At the ML-r2SCAN+rVV10 level, ScKCs2I6 [P-3m1] shows an average electron effective mass of 4 m0.

At the ML-r²SCAN level, Zr2TaAg8Al [R3m] shows a ΔHf of 0.0 eV per atom.